Machine-learning estimates, not calculations

4H-SiC, nearest-neighbor pair of a Co atom at an interstitial site and Si replacing a C atom by ML-predicted HSE06 (remark: shallow levels aren't counted) => transition level for +2/+1 relative to the VBM 0.96 eV
wurtzite AlN, complex of Sn at an Al site and Ta at an Al site by ML-HSE06 (remark: shallow levels aren't counted) => ε(-1/-2) − E_V 5.58 eV
monoclinic HfO2, Al_Hf-Na_i pair by ML-predicted HSE06 (remark: shallow levels aren't counted) => transition level above valence band (+1/0) 0.62 eV